Machine-learning estimates, not calculations

[estimated r2SCAN+rVV10] cubic VIr₃(110)/cubic HfIr₃(111) junction: work of separation (WoS) = 4.88 J/m²
[estimated r2SCAN+rVV10] Pm-3m YMg(110) on Fm-3m Mg2Si(111) (remark: this method failed a lab check: work of separation): work of separation (WoS) = 1.34 J/m²
[estimated r2SCAN+rVV10] cubic NiMnSb(100)/tetragonal Mg₂NF(001) junction (remark: this method failed a lab check: work of separation): work of separation (WoS) = 2.09 J/m²
[estimated r2SCAN+rVV10] cubic LaBi(100)/monoclinic ZnWO₄(010) junction (remark: this method failed a lab check: work of separation): work of separation (WoS) = 1.29 J/m²
[estimated r2SCAN+rVV10] cubic Ni(110)/orthorhombic GeS(001) junction (remark: this method failed a lab check: work of separation): work of separation (WoS) = 2.63 J/m²
[estimated r2SCAN+rVV10] monoclinic Al₂O₃(100)/orthorhombic PdSe₂(001) junction: work of separation (WoS) = 0.42 J/m²
[estimated r2SCAN+rVV10] cubic ZrIr₃(100)/cubic Co₂MnSi(211) junction: work of separation (WoS) = 4.86 J/m²
[estimated r2SCAN+rVV10] Im-3m Ta(100) on P6/mmm LaCu2(10-11): work of separation (WoS) = 2.87 J/m²